GaAs in F-43m, Si on As's site by ML-HSE06 (remark: further charges may be stable) → (+1/0) thermodynamic transition level above the valence band edge 0.01 eV
InCoGa2 in I4mm, #107, (110) surface by an ML model of the study of adsorption in HSE06 (starting from r2SCAN's structures) → E_ads(H) from HSE06 -0.34 eV